A fitted model's guesses for possibly hypothetical materials

Q: What does ML-r2SCAN give for Ag2Cr2CoS6 (space group C2/m)?
A: The effective mass of holes is 1.98 m0.